ML-DFT-r2SCAN gives silicon-arsenic-antimony-selenium glass (18 at.% Si, 9 at.% As, 8 at.% Sb and 65 at.% Se) (remark: a learned potential made the glass) a static dielectric constant of 8.9.

ML-DFT-r2SCAN gives amorphous Ti57Bi31Ge12 oxide (remark: a learned potential made the glass) a static dielectric constant of 26.7.

ML-DFT-r2SCAN predicts that amorphous Si65Ca21Ti14 oxynitride with 46% N (remark: a learned potential made the glass) has a static dielectric constant of 10.5.

ML-DFT-r2SCAN gives Sr32In12.5Al1.9O53.6 glass (remark: a learned potential made the glass) a static dielectric constant of 13.8.